Machine-learning estimates, not calculations

Formula  Space group  System  Theory  Remark  Result
HfO2  Pca21  substitutional Lu on the Hf site directly beside interstitial F  estimated HSE06  -  binding energy with the Fermi level at mid-gap 0.17 eV
Sc2O3  Ia-3  Te migration by the vacancy mechanism, bixbyite, on O's site, paired with a vacancy of O, charge +2  ML-estimated HSE06  -  long-range migration barrier 2.48 eV
HfSiO4  I41/amd  nearest-neighbour configuration of Ta on the Si sublattice and Ti substituting for Hf  ML-HSE06  -  binding energy for Ta_Si(-1) + Ti_Hf(-1) → Ta_Si–Ti_Hf(-2) 0.53 eV
Si3N4  -  -1 state of mobile interstitial Al, β-phase  surrogate HSE06  -  migration barrier 0.57 eV
4H-SiC  -  Sn on C's site next to interstitial C  ML-estimated HSE06  shallow levels aren't counted  +1/0 level relative to the VBM 1.75 eV
BN  F-43m  substitutional fluorine on the nitrogen sublattice paired with rhenium in place of one boron atom  ML-estimated HSE06  -  binding energy (positive if they attract) (F_N(0) + Re_B(0) → F_N–Re_B(0)) 2.97 eV
cubic Y2O3  Ia-3  Li replacing an Y atom paired with a V_Y vacancy  ML-estimated HSE06  shallow levels aren't counted  transition level for 0/-1 relative to the VBM 1.46 eV
zinc-blende SiGe  F-43m  substitutional Sb on the Si site immediately neighbouring the N-on-Si substitution, an ordered alloy  ML-HSE06  -  association energy for N_Si(-1) + Sb_Si(+1) → N_Si–Sb_Si(0) 0.64 eV
ZnTe  F-43m  Al on Zn's site next to interstitial vanadium (V, which isn't a vacancy)  ML-predicted HSE06  shallow levels aren't counted  charge-state transition level (3+/2+) referenced to the VBM 0.05 eV
C  Fd-3m  Ge_C-O_i complex  estimated HSE06  -  binding energy of the -2 complex 0.66 eV
wurtzite GaN  -  nearest-neighbor pair of Lu in place of one Ga atom and Cl at a N site  ML-HSE06  -  binding energy of the complex formed via Cl_N(0) + Lu_Ga(0) → Cl_N–Lu_Ga(0) 0.15 eV
diamond-cubic Ge  Fd-3m  extra, interstitial potassium atom beside oxygen replacing a germanium atom  ML-estimated HSE06  -  binding energy with the Fermi level at mid-gap 0.98 eV